# Properties predicted by machine learning for materials that may not exist (not first-principles results)

Calculations on Cd2SbI (space group I-42d) with ML-r2SCAN yield a bulk modulus B of 27 GPa.
With ML-r2SCAN, we obtain for LiYbGaF<sub>6</sub> (space group P-31c) a bulk modulus B of 72 GPa.
With ML-r2SCAN, we obtain for CsNa2I3·2H2O (space group C2/c) a bulk modulus B of 14 GPa.
Calculations on CaMgPdSi (space group F-43m) with ML-r2SCAN+rVV10 yield a bulk modulus B of 75 GPa.
Calculations on Y<sub>8</sub>Sb<sub>3</sub>AsTe<sub>4</sub> (space group R-3m) with ML-r2SCAN+rVV10 yield a bulk modulus B of 68 GPa.
Calculations on CdMn<sub>7</sub>Tl<sub>16</sub>O<sub>32</sub> (space group P-43m) with ML-r2SCAN+U yield a bulk modulus B of 109 GPa.
Calculations on TlPtAlS<sub>2</sub> (space group I-4m2) with ML-r2SCAN yield a bulk modulus B of 44 GPa.
With ML-r2SCAN, we obtain for Mg2Pd3Ga (space group R-3m) a bulk modulus B of 116 GPa.